Machine-learning estimates, not calculations

According to ML-predicted r2SCAN+rVV10, Rh(001) on top of N-terminated Ta2N(11−21) (remark: this method has passed no lab check, and failed one on pairs that react) has an interfacial cleavage energy of 3.8 J/m^2. According to ML-predicted r2SCAN+rVV10, Au(001) on PbWO4(001) (scheelite structure) (remark: this method failed a lab check: a work of adhesion's change between two substrates) has an interfacial cleavage energy of 0.6 J/m^2. According to ML-predicted r2SCAN+rVV10, I4/mmm CaO2(001) on P21/c ZrO2(11-1) has a work of separation (WoS) of 0.9 J/m^2. At the ML-predicted r2SCAN+rVV10 level, Ti2AlC(0001) [P63/mmc] on a ZrTe(10-10) [P-6m2] substrate shows a work of separation (WoS) of 2.7 J/m^2. According to ML-predicted r2SCAN+rVV10, Fe(110) [Im-3m] on a XeIF7(001) [I4/m] substrate (remark: this method failed a lab check: work of separation) has a work of separation (WoS) of 0.9 J/m^2. At the ML-predicted r2SCAN+rVV10 level, SrRuO3(010) [Pnma] on a NaCl(100) [Fm-3m] substrate (remark: this method failed a lab check: work of separation) shows a work of separation (WoS) of 1.4 J/m^2. At the ML-predicted r2SCAN+rVV10 level, Pt(100) [Fm-3m] on an IrGe4(10-11) [P3121] substrate shows a work of separation (WoS) of 4 J/m^2. According to ML-predicted r2SCAN+rVV10, Fe(110) [Im-3m] on a BP(100) [F-43m] substrate (remark: this method failed a lab check: work of separation) has a work of separation (WoS) of 3.8 J/m^2.